{"compound": "NiZnSi", "space_group": "Cm, #8", "method": "ML-r2SCAN", "imaginary part of the relative permittivity at 633 nm": 20.6}
{"compound": "Ba2SrPb2Sn4", "space_group": "P-3m1, #164", "method": "ML-r²SCAN+rVV10", "imaginary part of the relative permittivity at 633 nm": 23.2}
{"compound": "La2Mn7Zn2Mg", "space_group": "P2/m, #10", "method": "ML-r2SCAN", "imaginary part of the relative permittivity at 633 nm": 19.7}
{"compound": "VPtAu", "space_group": "I4mm, #107", "method": "ML-r2SCAN", "imaginary part of the relative permittivity at 633 nm": 26.5}
{"compound": "Y4MgAl", "space_group": "F-43m, #216", "method": "ML-r2SCAN", "imaginary part of the relative permittivity at 633 nm": 18.0}
{"compound": "LaY2Pt2AgHf3", "space_group": "Amm2, #38", "method": "ML-r2SCAN", "imaginary part of the relative permittivity at 633 nm": 18.9}
{"compound": "Sc5Sn3Si", "space_group": "P6_3/mcm, #193", "method": "ML-r2SCAN", "imaginary part of the relative permittivity at 633 nm": 19.3}
{"compound": "Ca2Pt4CuGe3", "space_group": "P-4m2, #115", "method": "ML-r2SCAN", "imaginary part of the relative permittivity at 633 nm": 13.3}
{"compound": "Mn4CoAu", "space_group": "P4_2/mmc, #131", "method": "ML-r2SCAN", "imaginary part of the relative permittivity at 633 nm": 21.6}
{"compound": "Y2Mg8ZrZn4Pt9", "space_group": "P2/m, #10", "method": "ML-r2SCAN", "imaginary part of the relative permittivity at 633 nm": 16.7}
{"compound": "Tl2MnBr5", "space_group": "P4/mmm", "method": "ML-r²SCAN+U+rVV10", "imaginary part of the relative permittivity at 633 nm": 0.8}
{"compound": "ZrTaPd2", "space_group": "Amm2, #38", "method": "ML-r2SCAN", "imaginary part of the relative permittivity at 633 nm": 21.1}
{"compound": "LaPt2SnSi", "space_group": "P4/nmm, #129", "method": "ML-r2SCAN", "imaginary part of the relative permittivity at 633 nm": 13.8}
{"compound": "LaAu4InW2", "space_group": "R-3m, #166", "method": "ML-r2SCAN", "imaginary part of the relative permittivity at 633 nm": 23.5}
{"compound": "BaIrZn", "space_group": "Pnma, #62", "method": "ML-r2SCAN", "imaginary part of the relative permittivity at 633 nm": 17.3}
{"compound": "Li7CuSi2", "space_group": "Pnma, #62", "method": "ML-r2SCAN", "imaginary part of the relative permittivity at 633 nm": 15.0}
{"compound": "CaNiSb", "space_group": "P-6m2, #187", "method": "ML-r2SCAN", "imaginary part of the relative permittivity at 633 nm": 9.2}
{"compound": "Ba2Ir2In", "space_group": "C2/c", "method": "ML-r2SCAN", "imaginary part of the relative permittivity at 633 nm": 17.7}
{"compound": "Ca2NiAl4Sn2", "space_group": "I4/mmm, #139", "method": "ML-r2SCAN", "imaginary part of the relative permittivity at 633 nm": 22.4}
{"compound": "SrIr2GaSn", "space_group": "P4/nmm, #129", "method": "ML-r2SCAN", "imaginary part of the relative permittivity at 633 nm": 19.4}
{"compound": "Sr5Fe5Si6Ni5As4", "space_group": "I-4m2, #119", "method": "ML-r2SCAN", "imaginary part of the relative permittivity at 633 nm": 14.4}
{"compound": "Sc3Zr2N", "space_group": "P6_3/mmc, #194", "method": "ML-r2SCAN", "imaginary part of the relative permittivity at 633 nm": 17.5}
{"compound": "Pr3Zr3Co3CuPd17", "space_group": "R-3m", "method": "ML-r2SCAN", "imaginary part of the relative permittivity at 633 nm": 24.8}
{"compound": "Ca2Pd2Cu", "space_group": "C2/m, #12", "method": "ML-r2SCAN", "imaginary part of the relative permittivity at 633 nm": 11.2}
{"compound": "Y2BiSb", "space_group": "P4mm, #99", "method": "ML-r2SCAN", "imaginary part of the relative permittivity at 633 nm": 12.1}
{"compound": "SiP3Sb4", "space_group": "Amm2, #38", "method": "ML-r²SCAN+rVV10", "imaginary part of the relative permittivity at 633 nm": 23.5}
{"compound": "LiPrGa11Mo6", "space_group": "Cc, #9", "method": "ML-r2SCAN", "imaginary part of the relative permittivity at 633 nm": 22.6}
{"compound": "Au6In2Sb", "space_group": "R-3m, #166", "method": "ML-r2SCAN", "imaginary part of the relative permittivity at 633 nm": 18.9}
{"compound": "SrTb3Mn", "space_group": "P63/mmc", "method": "ML-r2SCAN", "imaginary part of the relative permittivity at 633 nm": 16.1}
{"compound": "Pt3Cu", "space_group": "Pmm2, #25", "method": "ML-r2SCAN", "imaginary part of the relative permittivity at 633 nm": 20.6}
{"compound": "Sc2Mg2Cu2RhZn", "space_group": "P-4m2, #115", "method": "ML-r2SCAN", "imaginary part of the relative permittivity at 633 nm": 8.4}
{"compound": "Sr2Zn3Sb2S2", "space_group": "I4/mmm, #139", "method": "ML-r2SCAN", "imaginary part of the relative permittivity at 633 nm": 3.8}